# A fitted model's guesses for materials that may not exist (not first-principles results)

1. rhombohedral ordered Cd₀.₈Zn₀.₂S [R3m], aluminum dopant on a zinc site (Al_Zn): ML-r²SCAN with HSE06 band edges (remark: further charges may be stable) (0/+1) charge transition level above the VBM 2.15 eV
2. monoclinic Nb₂SiTe₄ [P2₁/c], lithium at an interstitial site (Liᵢ): ML-HSE06 (remark: further charges may be stable) (0/+1) charge transition level above the VBM 0.36 eV